Estimates from a network trained on simulations:

Within ML-r²SCAN with HSE06 band edges, a film of LaB6 on AlGaN2(000-1) (remark: this method failed a lab check) is found to have a ΦBn of 1.8 eV. amorphous SiBON (30 at.% Si, 4.9 at.% B, 60.5 at.% O and 4.6 at.% N) was studied in ML-r²SCAN+rVV10 (remark: a learned potential made the glass), where its modulus of elasticity equals 68 GPa. Within an ML model of a dielectric-dependent hybrid with spin–orbit coupling, the junction between β-Al0.75In0.5Ga0.75O3 and β-AlGaO3 on β-Al0.25Ga1.75O3(010) (remark: this method failed a lab check) is found to have a band offset CBM(second layer) − CBM(first layer) of 1.2 eV. Substitutional O on the F site in BaF2 (Fm-3m) was studied in ML-DD-RSH-CAM (remark: further charges may be stable), where its (0/-) CTL above the VBM equals 7.5 eV. Within ML-r2SCAN meta-GGA, BaCa2ErZn6 (P4mm) is found to have a plasma energy ħω_p of 4.1 eV. Within ML-r²SCAN and r²SCAN+rVV10, NaI·2H2O (P-1) is found to have a low-frequency dielectric constant of 4.9. Within ML-r²SCAN on a learned potential's paths, O migration by the vacancy mechanism in AlRhO3 (Pmn21) (charge: -2, path: the easiest) is found to have a diffusion barrier of 1.8 eV. Within ML-r²SCAN+rVV10, C10H18O7 (P21) is found to have an electron band mass of 8 m₀. CoTiB2O6 (Ima2) was studied in ML-r²SCAN+U, where its bulk modulus K equals 173 GPa. Within ML-r2SCAN meta-GGA, AcSbOs(011) surface (Imma) is found to have a work function Φ of 2.7 eV. Cs3SbSe3 (P213) was studied in ML-r²SCAN and r²SCAN+rVV10, where its low-frequency dielectric constant equals 8. Gd2Mg2O5 (P422) (T = 300 K) was studied in ML-r2SCAN meta-GGA, where its lattice thermal conductivity κ_pure of isotopically pure material equals 5 W/m·K. Within ML-r²SCAN+rVV10 with HSE06 band edges, Fm-3m SrF2(110) on F-43m ErAuSn(100) (remark: 4f levels left out) is found to have a band offset VBM(film) − VBM(substrate) of -6.9 eV. Within ML-r²SCAN+U+rVV10, PaTi2HgICl8 (P-1) is found to have a predicted energy band gap of 0.9 eV. the monoclinic Ga4GeO8(001)/tetragonal ZrO2(100) interface was studied in ML-r²SCAN+rVV10 (remark: this method failed a lab check), where its work of separation equals 1.6 J/m2. R-3m Sb2Te3(0001) on F-43m InP(100) was studied in ML-r²SCAN+rVV10 with HSE06 band edges, where its band offset VBM(film) − VBM(substrate) equals 0.0 eV. amorphous silicon magnesium oxide (Mg/(Si+Mg) = 0.33) was studied in ML-HSE06 hybrid DFT (remark: a learned potential made the glass), where its predicted band gap including tail states equals 5.5 eV. Bi4Te(31-1) surface (Cm) was studied in ML-r2SCAN meta-GGA, where its r²SCAN adsorption energy of H equals 0.3 eV. Within ML-r²SCAN+D3, amorphous As31Sb9Te60 (remark: a learned potential made the glass) is found to have a predicted band gap Eg excluding band-tail states of 1.0 eV. La2ZnRhO6 (P21/c) was studied in ML-PBEsol+U (remark: without LO-TO splitting), where its highest phonon wavenumber at q = 0 (without LO–TO splitting) equals 640 1/cm. Within ML-r²SCAN with HSE06 band edges, a film of Tl on AlGaN2(0001) (remark: this method failed a lab check) is found to have a ΦBn of 1.2 eV. Within ML-r2SCAN meta-GGA, Ti10Sn2C9(0001) surface (R-3m) is found to have a work function Φ of 5.0 eV. W2Ca(101) surface (I4/mcm) was studied in ML-DFT (PBEsol), where its work function Φ equals 2.8 eV. Ca2VN3 (Cmce) was studied in ML-r2SCAN meta-GGA, where its low-frequency dielectric constant equals 18.